Task: estimate the ML-r2SCAN result for Ge on Ti's site in TiGeO4 (I41/amd) (remark: further charges may be stable).
Answer: transition level ε(+/0) measured from the VBM 0.75 eV

Q: What does ML-r²SCAN with HSE06 band edges give for W on Ta's site in Li5TaO5 (C2/m) (remark: further charges may be stable)?
A: The transition level ε(+/0) measured from the VBM is 3.71 eV.

Q: What does ML-DD-RSH-CAM give for a vacancy on the oxygen sublattice (V_O) in BaNi2Si2O7 (Cmcm) (remark: further charges may be stable)?
A: The transition level ε(+/0) measured from the VBM is 3.67 eV.

Task: estimate the ML-r²SCAN with HSE06 band edges result for a vacancy on the chromium sublattice (V_Cr) in potassium gallium chromium oxide KGaCr2O8 (C2/m) (remark: further charges may be stable).
Answer: transition level ε(+/0) measured from the VBM 2.89 eV

Task: estimate the ML-r²SCAN with HSE06 band edges result for strontium incorporated on the silver sublattice (Sr_Ag) in orthorhombic silver aluminium oxide (remark: further charges may be stable).
Answer: transition level ε(+/0) measured from the VBM 2.35 eV

Q: What does ML-DD-RSH-CAM give for selenium incorporated on the arsenic sublattice (Se_As) in copper aluminum arsenide CuAlAs2 (P-421m) (remark: further charges may be stable)?
A: The transition level ε(+/0) measured from the VBM is 1.00 eV.

Q: What does ML-HSE06 give for fluorine incorporated on the oxygen sublattice (F_O) in magnesium molybdate (MgMoO4) (P2/c) (remark: further charges may be stable)?
A: The transition level ε(+/0) measured from the VBM is 3.08 eV.

Task: estimate the ML-HSE06 result for Si on Ga's site in Ag2GaAlS4 (I-4) (remark: further charges may be stable).
Answer: transition level ε(+/0) measured from the VBM 2.65 eV

Task: estimate the ML-r²SCAN+rVV10 with HSE06 band edges result for scandium incorporated on the tungsten sublattice (Sc_W) in W3Te2Se4 (P-6m2) (remark: further charges may be stable).
Answer: transition level ε(+/0) measured from the VBM 0.10 eV

Q: What does ML-HSE06 give for antimony incorporated on the tellurium sublattice (Sb_Te) in tellurium(IV) oxide (TeO2) (P212121) (remark: further charges may be stable)?
A: The transition level ε(+/0) measured from the VBM is 1.03 eV.

Q: What does ML-r²SCAN with HSE06 band edges give for terbium incorporated on the strontium sublattice (Tb_Sr) in strontium tungsten oxide Sr3W2O9 (C2/c) (remark: further charges may be stable; 4f levels left out)?
A: The transition level ε(+/0) measured from the VBM is 3.73 eV.

Q: What does ML-HSE06 give for selenium incorporated on the nitrogen sublattice (Se_N) in magnesium hafnium nitride MgHfN2 (I41/amd) (remark: further charges may be stable)?
A: The transition level ε(+/0) measured from the VBM is 1.83 eV.

Task: estimate the ML-HSE06 result for magnesium on the antimony site (Mg_Sb) in magnesium zinc antimonide Mg5ZnSb4 (Pm) (remark: further charges may be stable).
Answer: transition level ε(+/0) measured from the VBM 0.45 eV

Q: What does ML-HSE06 give for N on Te's site in Ba2OTe (P4/nmm) (remark: further charges may be stable)?
A: The transition level ε(+/0) measured from the VBM is 1.03 eV.

Task: estimate the ML-HSE06 result for a hydrogen interstitial (H_i) in copper magnesium tin selenide (Cu2MgSnSe4) (I-4) (remark: further charges may be stable).
Answer: transition level ε(+/0) measured from the VBM 0.94 eV

Q: What does ML-HSE06 give for a vacancy on the arsenic sublattice (v_As) in Ag2VO2(AsO4) (P-1) (remark: further charges may be stable)?
A: The transition level ε(+/0) measured from the VBM is 0.43 eV.

Q: What does ML-DD-RSH-CAM give for tin incorporated on the indium sublattice (Sn_In) in In3AsSe6 (P-1) (remark: further charges may be stable)?
A: The transition level ε(+/0) measured from the VBM is 1.15 eV.

Task: estimate the ML-HSE06 result for silicon incorporated on the gallium sublattice (Si_Ga) in GaGeCN (P3m1) (remark: further charges may be stable).
Answer: transition level ε(+/0) measured from the VBM 2.89 eV

Q: What does ML-r²SCAN with HSE06 band edges give for Ta on Cu's site in CuRhO2 (R-3m) (remark: further charges may be stable)?
A: The transition level ε(+/0) measured from the VBM is 1.83 eV.

Task: estimate the ML-HSE06 result for calcium incorporated on the sodium sublattice (Ca_Na) in sodium chromium tin selenide Na2Cr2SnSe6 (C2/m) (remark: further charges may be stable).
Answer: transition level ε(+/0) measured from the VBM 1.63 eV

Task: estimate the ML-r²SCAN with HSE06 band edges result for a vacancy on the boron sublattice (V_B) in Si4B4P4C7 (P21) (remark: further charges may be stable).
Answer: transition level ε(+/0) measured from the VBM 0.58 eV

Q: What does ML-r²SCAN with HSE06 band edges give for sulfur incorporated on the oxygen sublattice (S_O) in zinc(II) carbonate (ZnCO3) (R-3c) (remark: further charges may be stable)?
A: The transition level ε(+/0) measured from the VBM is 1.20 eV.

Task: estimate the ML-DD-RSH-CAM result for sulfur incorporated on the phosphorus sublattice (S_P) in In2AsP (I-42d) (remark: further charges may be stable).
Answer: transition level ε(+/0) measured from the VBM 0.96 eV

Task: estimate the ML-r²SCAN+rVV10 with HSE06 band edges result for molybdenum incorporated on the antimony sublattice (Mo_Sb) in diantimony triselenide (Sb2Se3) (Pnma) (remark: further charges may be stable).
Answer: transition level ε(+/0) measured from the VBM 0.48 eV

Q: What does ML-r²SCAN with HSE06 band edges give for Y on Sr's site in Sr2ZnN2 (I4/mmm) (remark: further charges may be stable)?
A: The transition level ε(+/0) measured from the VBM is 1.55 eV.

Task: estimate the ML-DD-RSH-CAM result for chlorine incorporated on the oxygen sublattice (Cl_O) in calcium platinum oxide Ca2Pt3O8 (R-3m) (remark: further charges may be stable).
Answer: transition level ε(+/0) measured from the VBM 1.86 eV

Task: estimate the ML-DD-RSH-CAM result for indium incorporated on the manganese sublattice (In_Mn) in mercury manganese oxide HgMnO2 (R-3m) (remark: further charges may be stable).
Answer: transition level ε(+/0) measured from the VBM 0.30 eV

Task: estimate the ML-r²SCAN+rVV10 with HSE06 band edges result for iridium incorporated on the lead sublattice (Ir_Pb) in lead monosulfide (PbS) (Fm-3m) (remark: further charges may be stable).
Answer: transition level ε(+/0) measured from the VBM 0.34 eV

Task: estimate the ML-r²SCAN+rVV10 with HSE06 band edges result for a vacancy on the arsenic sublattice (V_As) in Cs3Sr4YZrAs6 (P21/c) (remark: further charges may be stable).
Answer: transition level ε(+/0) measured from the VBM 1.57 eV

Q: What does ML-HSE06 give for a hydrogen interstitial (H_i) in sodium calcium rhenium nitride NaCa2ReN4 (Pmn21) (remark: further charges may be stable)?
A: The transition level ε(+/0) measured from the VBM is 2.59 eV.

Q: What does ML-HSE06 give for germanium incorporated on the aluminum sublattice (Ge_Al) in Ca3Al2Si3S12 (P-1) (remark: further charges may be stable)?
A: The transition level ε(+/0) measured from the VBM is 2.21 eV.

Q: What does ML-r²SCAN with HSE06 band edges give for a hafnium self-interstitial (Hf_i) in hafnium molybdenum oxide HfMoO4 (I41/amd) (remark: further charges may be stable)?
A: The transition level ε(+/0) measured from the VBM is 2.92 eV.